Approximate values from a learned model (not simulated directly):

We ran ML-DFT-r2SCAN on Y2TiN2 (space group Cmm2) and found that its lowest plasma frequency is 1.6 eV. We ran ML-DFT-r2SCAN on Y2CrRu3 (space group P63/mmc) and found that its lowest plasma frequency is 2.5 eV.